Surrogate-model predictions

With ML-HSE06, we obtain for the first-neighbour pair formed by Hf on the Ga sublattice and the Li_Ga substitutional defect in wurtzite GaN [P63mc] (remark: shallow levels aren't counted) a ε(+1/0) − E_V of 0.13 eV.

With ML-estimated HSE06, we obtain for In on the Sc sublattice paired with Mg at a site normally held by Sc at nearest-neighbour distance in bixbyite Sc2O3 (remark: shallow levels aren't counted) a transition level for -1/-3 relative to the VBM of 5.61 eV.

With ML-predicted HSE06, we obtain for the 1NN complex of one S atom in place of a host O atom with a single H interstitial in polar orthorhombic HfO2 (remark: shallow levels aren't counted) a ε(+7/+5) − E_V of 0.78 eV.

With estimated hybrid DFT (HSE06), we obtain for vanadium (V, which isn't a vacancy) on Ge's site next to interstitial Cr in zinc-blende SiGe [F-43m] (an ordered alloy) (remark: shallow levels aren't counted) a double donor level (2+/1+) above Ev of 0.12 eV.

With ML-estimated HSE06, we obtain for a complex of the O vacancy and a vacant O site in rock-salt MgO (remark: shallow levels aren't counted) a ε(+3/+2) − E_V of 2.14 eV.

Calculations on the nearest-neighbour configuration of Cu occupying one Zr site and F at a site normally held by O in Hf0.5Zr0.5O2 in hafnia's polar orthorhombic form, with Hf and Zr in alternate (001) planes with estimated HSE06 (remark: shallow levels aren't counted) yield a thermodynamic -2/-4 level above the valence band of 5.52 eV.

With estimated HSE06, we obtain for the first-neighbour pair formed by As substituting for W and substitutional O on the Se site in bulk 2H-WSe2 (remark: shallow levels aren't counted) an energy of the 0/-1 transition above the valence band top of 0.22 eV.

Calculations on a complex of substitutional Zn on the Hf site and the Ba-on-Hf substitution at nearest-neighbour separation in hafnon, HfSiO4 with surrogate HSE06 (remark: shallow levels aren't counted) yield a position of the -1/-2 level above the VBM of 1.3 eV.

Calculations on a complex of an iron substitutional on carbon and a vanadium substitutional on carbon in 4H-SiC with estimated HSE06 (remark: shallow levels aren't counted) yield a transition level above valence band (+3/+2) of 0.31 eV.

Calculations on Te on O's site next to a vacancy of O in A-La2O3 with ML-predicted HSE06 (remark: shallow levels aren't counted) yield a transition level above valence band (+8/+6) of 0.51 eV.

Calculations on antimony substituting for silicon beside carbon substituting for oxygen in α-quartz SiO2 [P3221] with estimated HSE06 (remark: shallow levels aren't counted) yield a +2/+1 ionization level above the VBM of 1.24 eV.

With ML-predicted HSE06, we obtain for an extra, interstitial Na atom beside an As_C substitution in diamond (C) (remark: shallow levels aren't counted) a ε(+1/0) − E_V of 4.05 eV.

Calculations on substitutional Li on the Zr site paired with the O interstitial at nearest-neighbour distance in monoclinic ZrO2 with estimated HSE06 (remark: shallow levels aren't counted) yield a thermodynamic +1/0 level above the valence band of 1.19 eV.

With surrogate HSE06, we obtain for the nearest-neighbour pair of the Cd_In substitutional defect and one Na atom in place of a host In atom in zinc-blende InP [F-43m] (remark: shallow levels aren't counted) a -2/-3 level, VBM-referenced of 0.85 eV.

With estimated HSE06, we obtain for the Be_Si-F_Si pair in diamond cubic Si [Fd-3m] (remark: shallow levels aren't counted) a ε(0/-1) above the valence band maximum of 0.94 eV.

With ML-HSE06, we obtain for the Ti_Al-Mn_i complex in α-Al2O3 [R-3c] (remark: shallow levels aren't counted) a location of ε(0/-1) above the valence band edge of 6.28 eV.